Neural-network predictions for materials that may not exist:

Formula; Space group; Functional; Result
magnesium nickel oxide MgNi4O5; Immm; ML-r2SCAN+U; zone-center wavenumber νLO of the highest longitudinal mode 598 cm-1
Zn2RhPt2; P2/m; ML-r2SCAN; elastic modulus 199 GPa
AlMoO4; P-3m1; ML-r2SCAN+U; longitudinal sound velocity 6.9 km/s
intermetallic Fe5NiAu2; Pbam; ML-r2SCAN; atomization energy per atom with SOC 4.3 eV atom⁻¹